Estimates from a network trained on simulations (not simulated directly).

Compound & Symmetry & Theory & Vibrational free energy (50 K) [meV/atom] \\
\hline
NiGe(PO4)2 & C2/c, No. 15 & ML-r2SCAN meta-GGA & 95.9 \\
GeTe2 & I-42d & ML-r²SCAN+rVV10 & 20.1 \\
Sn5Pt2O12 & C2/m & ML-r2SCAN meta-GGA & 67.3 \\
ordered ThSe0.5S1.5 & P1, No. 1 & ML-r²SCAN+rVV10 & 31.1 \\
Mn2SnSiO6 & I-42d, No. 122 & ML-r²SCAN+U & 73.0 \\
Ca3B2N4 & Pm-3m & ML-r2SCAN meta-GGA & 85.2 \\
hafnium titanium nickel oxide Hf3Ti9Ni8O32 & Pm-3m, No. 221 & ML-r2SCAN meta-GGA & 68.7 \\
intermetallic HfFeRhNi & F-43m, No. 216 & ML-r2SCAN meta-GGA & 27.8 \\
ruthenium telluride RuTe2 & Pnnm, No. 58 & ML-r2SCAN meta-GGA & 30.4 \\
BaSrCa2Sb2O & I4mm, No. 107 & ML-r²SCAN+rVV10 & 27.1 \\
CaWON2 & P1, No. 1 & ML-r2SCAN meta-GGA & 70.2 \\
calcium bismuth vanadium oxide CaBiVO5 & P-1, No. 2 & ML-r2SCAN meta-GGA & 63.7 \\